Estimated by a model fitted to DFT

Crystal, Symmetry, System, Theory, Remark, Result
α-CaF₂, -, complex of fluorine-site carbon and calcium-site indium, surrogate HSE06, -, binding energy for (C_{F}–In_{Ca})⁺ from C_{F}⁰ + In_{Ca}⁺ (isolated defects minus complex) 1.29 eV
o-HfO₂, #29, complex of oxygen-site fluorine and an interstitial nickel atom, estimated HSE06, shallow levels aren't counted, ε(3+/2+) − Ev 2.16 eV
cubic diamond (C), -, complex of bromine at a substitutional site and germanium at a substitutional site, ML-estimated HSE06, -, binding energy for (Br_{C}–Ge_{C})³⁺ from Br_{C}³⁺ + Ge_{C}⁰ (isolated defects minus complex) -0.58 eV
AlN, -, "Sbᵢ migration, q=+3", ML-predicted r2SCAN, -, migration barrier 2.11 eV
beta-Ga₂O₃, -, complex of oxygen-site chlorine and gallium-site lithium, estimated HSE06, -, binding energy for Fermi level in the middle of the gap (isolated defects minus complex) 1.67 eV
ZrHfO₄, #7, "complex of oxygen-site carbon and hafnium-site potassium, atomically ordered alloy", ML-HSE06, shallow levels aren't counted, ε(+/−) − Ev 3.45 eV
hexagonal La₂O₃, -, "vacancy-mediated tellurium diffusion on the oxygen sublattice, q=+2", ML-predicted r2SCAN, -, migration barrier 2.36 eV
GaN, -, complex of nitrogen-site sulfur and an interstitial copper atom, surrogate HSE06, -, binding energy for Fermi level at the conduction band minimum (isolated defects minus complex) 0.81 eV
In2O3, Ia-3, "Fe migration by the interstitial mechanism, bixbyite, charge +1", surrogate r2SCAN, -, migration barrier 0.64 eV
bulk 2H-WSe₂, -, "Hfᵢ migration, q=+2", ML-predicted r2SCAN, -, migration barrier 1.74 eV
zinc blende SiGe, -, "complex of silicon-site carbon and germanium-site magnesium, atomically ordered alloy", ML-HSE06, -, binding energy for (C_{Si}–Mg_{Ge})²⁻ from C_{Si}⁰ + Mg_{Ge}²⁻ (isolated defects minus complex) 0.62 eV
4H-SiC, P63mc, interstitial K next to interstitial O, ML-HSE06, -, binding energy for (Kᵢ–Oᵢ)⁺ from Kᵢ⁺ + Oᵢ⁰ (isolated defects minus complex) 0.73 eV
tungstenite (WS₂), #194, complex of tungsten-site molybdenum and tungsten-site niobium, estimated HSE06, -, binding energy for Fermi level at the valence band maximum (isolated defects minus complex) -0.17 eV
wurtzite ZnO, P63mc, Ag on Zn's site next to As on O's site, ML-predicted HSE06, shallow levels aren't counted, ε(4+/2+) − Ev 0.47 eV
low quartz (SiO₂), -, complex of silicon-site hafnium and silicon-site niobium, ML-HSE06, -, binding energy for (Hf_{Si}–Nb_{Si})⁰ from Hf_{Si}⁰ + Nb_{Si}⁰ (isolated defects minus complex) 0.23 eV
GaAs, -, "Baᵢ migration, q=+2", ML-estimated HSE06, -, migration barrier 1.35 eV